Neural-network predictions for known or invented materials (not simulated directly)

Q: What does ML-r²SCAN+U give for MgCaLi2F6 (R3)?
A: The mn* parallel to the (001) plane is 0.60 m₀.

Task: estimate the ML-HSE result for PdRbCl3 (P63/mmc).
Answer: RI 1.81